Approximate values from a learned model for real and hypothetical materials (not simulated directly):

Calculations on Nb3Au on AlN(0001) with ML-DFT (r2SCAN) yield an areal energy density of the interface of 2.14 J m⁻². With ML-DFT (r2SCAN), we obtain for Mo$_{3}$S$_{4}$/germanium (111) an areal energy density of the interface of 0.58 J m⁻². Calculations on Co2Si on AlSb(110) with ML-DFT (r2SCAN) yield an areal energy density of the interface of 1.25 J m⁻². Calculations on Pd$_{2}$B/silicon (110) with ML-DFT (r2SCAN) yield an areal energy density of the interface of -0.06 J m⁻².